All values below are estimates from a machine-learned model of what the named method would give, not calculations or measurements. Some random noise has been added.

If you need the binding energy (energy released when two neutral defects form a neutral pair) for the Mn_i defect as a nearest neighbour of one Be atom in place of a host Si atom in SiGe, ordered as zinc blende (the real alloy is random), surrogate HSE06 gives 1.7 eV.
The surrogate r2SCAN+rVV10 value of the relaxed separation energy per unit area for an interface holding 9.6 atoms of O per square nanometre between Al(001) and TaSi2(11-21) (C40 structure) (remark: this method has passed no lab check, and failed one on pairs that react) is about 1.0 J/m².
Here the binding energy (drop in energy from two distant neutral defects to one neutral pair) for a vacancy on the Ge sublattice paired with substitutional vanadium on the Ge site at nearest-neighbour distance in Ge (Fd-3m) is given by surrogate HSE06 as about 1.9 eV.
Q: What is the surrogate HSE06 interstitial trapping energy for Si containing one Li atom in an interstitial position attached to a vacancy decorated with three Ga on adjacent substitutional sites (remark: all defects neutral)? A: about 1.36 eV.
Surrogate HSE06 | the first-neighbour pair formed by In substituting for Ga and interstitial Ta in GaSb | neutral binding energy (referenced to the two isolated neutral defects, positive if pairing is favoured) | about 0.7 eV
The surrogate r2SCAN best-site segregation energy for an interstitial Li atom in the interfacial region of Er5Si3/SiGe(001) (remark: an idealized interface) is -0.59 eV.
[surrogate r2SCAN] The interface segregation energy for the Ta2Ni (relaxed from COD 1524530)/Si(001) heterointerface hosting the Zn-on-Si substitution (remark: an idealized interface) is -2.0 eV.
Surrogate r2SCAN puts the relaxed separation work (lower of the values for leaving the impurity on the film or on the substrate) for Ta(110) on HfO2(101) (tetragonal zirconia structure) with 3.0 atoms of N per square nanometre trapped beneath the film (remark: not checked against measurements) at 1.7 J/m2.
Within surrogate HSE06, the binding energy (drop in energy from two distant neutral defects to one neutral pair) for Ag occupying one Ge site next to one Mn atom in place of a host Si atom in SiGe (F-43m) comes to 0.7 eV.
With surrogate HSE06, the binding energy of the added interstitial for interstitial Ni bound to a cluster of four S substituted next to a vacancy in silicon (remark: all defects neutral) is about 0.91 eV.
